Surrogate-model predictions

With ML-r²SCAN+rVV10, we obtain for the NiTe2(0001) (P-3m1)/CoSi2(111) (Fm-3m) interface an ideal work of separation of 1.36 J m-2.

Calculations on the Cu6Sn5(001) (C2/c)/SrRuO3(010) (Pnma) interface with ML-r²SCAN+rVV10 yield an ideal work of separation of 1.68 J m-2.

With ML-r²SCAN+rVV10, we obtain for the YbIn(100) (Pm-3m)/Pd3B(001) (Pnma) interface an ideal work of separation of 2.91 J m-2.

With ML-r²SCAN+rVV10, we obtain for the WC(11-20) (P-6m2)/Pd(100) (Fm-3m) interface an ideal work of separation of 5.01 J m-2.

With ML-r²SCAN+rVV10, we obtain for the NiB(111) (Cmcm)/Th3Sb4(110) (I-43d) interface (remark: this method failed a lab check: work of separation) an ideal work of separation of 1.88 J m-2.

Calculations on Pm-3m Ni3Ge(110) on 4H SiC(11-20) with ML-r²SCAN+rVV10 (remark: this method failed a lab check: work of separation) yield an ideal work of separation of 3.69 J m-2.

With ML-r²SCAN+rVV10, we obtain for P63mc ZnO(11-20) on Fd-3m C(110) an ideal work of separation of 1.6 J m-2.

Calculations on P-6m2 WC(11-20) on I4/mmm K2HgO2(110) with ML-r²SCAN+rVV10 (remark: this method failed a lab check: work of separation) yield an ideal work of separation of 2.43 J m-2.

With ML-r²SCAN+rVV10, we obtain for the Ti3AlN(111) (Pm-3m)/ZnSe(110) (F-43m) interface (remark: this method failed a lab check: work of separation) an ideal work of separation of 1.96 J m-2.

With ML-r²SCAN+rVV10, we obtain for the V3Sn(100) (Pm-3n)/MnSb(10-10) (P63/mmc) interface an ideal work of separation of 2.72 J m-2.

With ML-r²SCAN+rVV10, we obtain for the Sr2Ru3O10(10-1) (C2/m)/CuAlSe2(110) (I-42d) interface (remark: this method failed a lab check: work of separation) an ideal work of separation of 1.46 J m-2.

Calculations on the FeCo(110) (Pm-3m)/Cu(111) (Fm-3m) interface with ML-r²SCAN+rVV10 yield an ideal work of separation of 3.69 J m-2.

With ML-r²SCAN+rVV10, we obtain for the Nb(110) (Im-3m)/Hf2S(10-12) (P63/mmc) interface an ideal work of separation of 3.53 J m-2.

With ML-r²SCAN+rVV10, we obtain for the Cr5B3(112) (I4/mcm)/TiAl(110) (P4/mmm) interface an ideal work of separation of 4.25 J m-2.

Calculations on Sr(111)/TiAl-terminated Ti3AlN(111) with ML-r²SCAN+rVV10 (remark: this method has passed no lab check, and failed one on pairs that react) yield an ideal work of separation of 1.71 J m-2.

Calculations on the SrAu2O4(112) (I41/a)/Ba2ZrO4(110) (I4/mmm) interface with ML-r²SCAN+rVV10 yield an ideal work of separation of 1.32 J m-2.